Surrogate-model predictions for known or invented materials (not calculations).

[ML-r²SCAN+rVV10] LiSi3As3 (P63/m): effective mass of electrons = 0.46 m_0
[ML-r²SCAN] NaLiMgH4 (#40): effective mass of electrons = 0.59 m_0
[ML-r²SCAN+U] PbMgCrF6 (#163): effective mass of electrons = 4.8 m_0
[ML-r²SCAN] SrDy2O4 (#227): effective mass of electrons = 0.45 m_0
[ML-r²SCAN+U] Ca2V3O8 (#173): effective mass of electrons = 6.5 m_0
[ML-r²SCAN+U] GaFe3NiPdF15 (#69): effective mass of electrons = 4.5 m_0
[ML-r²SCAN+U] Rb2KNiO6 (#139): effective mass of electrons = 4.4 m_0
[ML-r²SCAN] Zn4MnSe4Te (#44): effective mass of electrons = 0.181 m_0
[ML-r²SCAN+rVV10] Na2MnNpBr8 (#2): effective mass of electrons = 13.8 m_0
[ML-r²SCAN+rVV10] AgMn2InTe4 (#121): effective mass of electrons = 0.58 m_0
[ML-r²SCAN+rVV10] RbY2Br2Cl5 (Pmm2): effective mass of electrons = 1.78 m_0
[ML-r²SCAN] CaPtPa2O8 (#164): effective mass of electrons = 3.4 m_0